None of the values below was calculated or measured; each is a machine-learned estimate of what the named method would yield. Some random noise has been added.

Next is Fe substituting for Si immediately neighbouring the H_i defect in SiGe (F-43m), where ML-predicted HSE06 puts the neutral-pair binding energy (positive when the pair is more stable than its separate neutral parts) at 2.5 eV.
With exchange and correlation described by ML-predicted HSE06, the trapping energy (energy released when the neutral cluster binds one more neutral interstitial) for the P3V complex in silicon after capturing one Fe atom in an interstitial position is 3.15 eV.
With exchange and correlation described by ML-predicted HSE06, the total cluster binding energy for the dopant-decorated vacancy Sn2AlV in germanium (remark: all defects neutral) is 1.4 eV.
According to ML-predicted HSE06, the binding energy (drop in energy from two distant neutral defects to one neutral pair) for the first-neighbour pair formed by O on the Ge sublattice and an extra S atom between lattice sites in SiGe (F-43m) equals 3.06 eV.
We report the ML-predicted HSE06 binding energy (neutral pair relative to its separate neutral parts, positive if bound) for a single Na atom replacing Ge and an extra Na atom between lattice sites on neighbouring sites in SiGe (F-43m) as about 2.0 eV.
ML-predicted HSE06 predicts the total cluster binding energy for the N2V cluster in silicon (remark: all defects neutral) to be about 4.9 eV.
Within ML-predicted HSE06, the cluster binding energy (isolated neutral vacancy and dopants minus the neutral cluster) for the vacancy-centred P2SV cluster in Si comes to 6.2 eV.
The ML-predicted HSE06 number for the binding energy (energy released when two neutral defects form a neutral pair) of Zr on the Si sublattice immediately neighbouring the W_Ge substitutional defect in SiGe, ordered as zinc blende (the real alloy is random) is about 1.6 eV.
